Properties predicted by machine learning for real and hypothetical materials (not first-principles results).

ML-DFT-r2SCAN run on TaNbO₅ (tantalum niobium oxide) (C2/c, monoclinic) finished: dimensionless Fröhlich coupling strength for electrons = 2.36
ML-r2SCAN+rVV10 and r2SCAN run on NaZnGa₂BiTe₃S₃ (P2₁, monoclinic) finished: dimensionless Fröhlich coupling strength for electrons = 1.12
ML-DFT-r2SCAN run on Cd₂Bi₂O₅ (cadmium bismuth oxide) (P2₁/m, monoclinic) finished: dimensionless Fröhlich coupling strength for electrons = 2.20
ML-DFT-r2SCAN run on Ba₂InNbO₆ (barium indium niobate) (C2/m, monoclinic) finished: dimensionless Fröhlich coupling strength for electrons = 3.57
ML-DFT-r2SCAN run on LaScAg2S2O2 (C2/c) finished: dimensionless Fröhlich coupling strength for electrons = 1.89
ML-DFT-r2SCAN run on HfV₂CoSbO₁₁ (Pnc2, orthorhombic) finished: dimensionless Fröhlich coupling strength for electrons = 4.6
ML-r2SCAN+rVV10 and r2SCAN run on BeBr₂ (beryllium bromide) (P6₃mc, hexagonal) finished: dimensionless Fröhlich coupling strength for electrons = 1.01
ML-DFT-r2SCAN run on Rb₂SrAs₂O₇ (C2/c, monoclinic) finished: dimensionless Fröhlich coupling strength for electrons = 3.63
ML-DFT-r2SCAN run on K3AgHgSb2 (Pc) finished: dimensionless Fröhlich coupling strength for electrons = 1.22
ML-DFT-r2SCAN run on Ta4Tl3VO14 (C2/c) finished: dimensionless Fröhlich coupling strength for electrons = 3.23
ML-DFT-r2SCAN run on Li₃BN₂ (lithium boron nitride) (P2₁/c, monoclinic) finished: dimensionless Fröhlich coupling strength for electrons = 2.45
ML-DFT-r2SCAN run on SrCaIn2SiN4 (P-1) finished: dimensionless Fröhlich coupling strength for electrons = 1.04
ML-r2SCAN+rVV10 and r2SCAN run on Cs₃K₂SnP₃ (cesium potassium tin phosphide) (P2₁/c, monoclinic) finished: dimensionless Fröhlich coupling strength for electrons = 1.50
ML-DFT-r2SCAN run on GeSi₈As₇ (P2/m, monoclinic) finished: dimensionless Fröhlich coupling strength for electrons = 0.068
ML-DFT-r2SCAN run on EuY₂TaO₇ (europium yttrium tantalum oxide) (Cmcm, orthorhombic) finished: dimensionless Fröhlich coupling strength for electrons = 7.4
ML-r2SCAN+U run on RuCoSeO₆ (P312, trigonal) finished: dimensionless Fröhlich coupling strength for electrons = 1.34
ML-DFT-r2SCAN run on LiDyS₂ (lithium dysprosium sulfide) (R3̄m, rhombohedral) finished: dimensionless Fröhlich coupling strength for electrons = 1.75
ML-DFT-r2SCAN run on NaCa4B3N6 (Im-3m) finished: dimensionless Fröhlich coupling strength for electrons = 1.76
ML-DFT-r2SCAN run on Sr₂CrP₃ (strontium chromium phosphide) (P1̄, triclinic) finished: dimensionless Fröhlich coupling strength for electrons = 1.11
ML-DFT-r2SCAN run on SrCaTb₂ZrO₇ (Cmcm, orthorhombic) finished: dimensionless Fröhlich coupling strength for electrons = 3.07
ML-DFT-r2SCAN run on Ba4Nb2SO12 (R3m) finished: dimensionless Fröhlich coupling strength for electrons = 5.2
ML-r2SCAN+rVV10 and r2SCAN run on NaBiSe₂ (sodium bismuth selenide) (R3̄m, rhombohedral) finished: dimensionless Fröhlich coupling strength for electrons = 1.07
ML-r2SCAN+rVV10 and r2SCAN run on Be₂TeO (I4̄2d, tetragonal) finished: dimensionless Fröhlich coupling strength for electrons = 0.53
ML-r2SCAN+rVV10 and r2SCAN run on MnTl₃Bi₃Se₆S (P1̄, triclinic) finished: dimensionless Fröhlich coupling strength for electrons = 0.77
ML-DFT-r2SCAN run on La(HTiO2)3 (R3m) finished: dimensionless Fröhlich coupling strength for electrons = 4.3
ML-DFT-r2SCAN run on ordered BeTe₀.₅S₀.₅ (I4̄2d, tetragonal) finished: dimensionless Fröhlich coupling strength for electrons = 0.346
ML-DFT-r2SCAN run on LaBiO₂S (P2₁/m, monoclinic) finished: dimensionless Fröhlich coupling strength for electrons = 2.53
ML-r2SCAN+rVV10 and r2SCAN run on ArSe₂ (P2₁, monoclinic) finished: dimensionless Fröhlich coupling strength for electrons = 0.84
ML-DFT-r2SCAN run on Ga₉Sn₂O₁₆(BO₃) (Cm, monoclinic) finished: dimensionless Fröhlich coupling strength for electrons = 1.57
ML-DFT-r2SCAN run on RbTa(PO₄)₂ (C2/m, monoclinic) finished: dimensionless Fröhlich coupling strength for electrons = 5.9
ML-r2SCAN+U run on YAg₃Co₄O₁₂ (yttrium silver cobalt oxide) (Im3̄, cubic) finished: dimensionless Fröhlich coupling strength for electrons = 0.65
ML-r2SCAN+rVV10 and r2SCAN run on MgGaAlTe2S2 (P1) finished: dimensionless Fröhlich coupling strength for electrons = 0.71